Zr3N4 (zirconium nitride) (No. 156), (0001) surface plane by ML-r²SCAN → surface energy 1.15 J/m²